Surrogate-model predictions for materials that may not exist (not simulated directly).

VP4/Ge(111) interface / ML-r²SCAN with HSE06 band edges (remark: this method failed a lab check) / ΦBn: 0.5 eV
Ti5Sn3/SiGe(110) interface / ML-r²SCAN with HSE06 band edges (remark: this method failed a lab check) / ΦBn: 0.6 eV
VGe2 on 3C-SiC(001) / ML-r²SCAN with HSE06 band edges (remark: this method failed a lab check) / ΦBn: 0.4 eV
ZrCo on SiGe(110) / ML-r²SCAN with HSE06 band edges (remark: this method failed a lab check) / ΦBn: 0.5 eV
NbB on CdS(0001) / ML-r²SCAN with HSE06 band edges (remark: this method failed a lab check) / ΦBn: -0.1 eV
LaCu2/α-Ga2O3(0001) interface / ML-r²SCAN with HSE06 band edges (remark: this method failed a lab check) / ΦBn: 0.1 eV
CrP2/GaAs(001) interface / ML-r²SCAN with HSE06 band edges (remark: this method failed a lab check) / ΦBn: 0.7 eV
Rh/β-Ga2O3(-201) interface / ML-r²SCAN with HSE06 band edges (remark: this method failed a lab check) / ΦBn: 1.1 eV
ScCu2Ga/AlGaN2(10-10) interface / ML-r²SCAN with HSE06 band edges (remark: this method failed a lab check) / ΦBn: 1.7 eV
CaAu5/O-terminated diamond(111) interface / ML-r²SCAN with HSE06 band edges (remark: this method failed a lab check) / ΦBn: 4.1 eV
VPd3 on ZnO(000-1) / ML-r²SCAN with HSE06 band edges (remark: this method failed a lab check) / ΦBn: 0.3 eV
Ti2Cu3 on 4H-SiC(0001) / ML-r²SCAN with HSE06 band edges (remark: this method failed a lab check) / ΦBn: 1.2 eV
YPt2/3C-SiC(001) interface / ML-r²SCAN with HSE06 band edges (remark: this method failed a lab check) / ΦBn: 0.7 eV
Cu2Sb/ZnSe(001) interface / ML-r²SCAN with HSE06 band edges (remark: this method failed a lab check) / ΦBn: 1.2 eV
Mo3Ga/H-terminated diamond(001) interface / ML-r²SCAN with HSE06 band edges (remark: this method failed a lab check) / ΦBn: 4.9 eV
Ni4B3/ZnSe(001) interface / ML-r²SCAN with HSE06 band edges (remark: this method failed a lab check) / ΦBn: 1.1 eV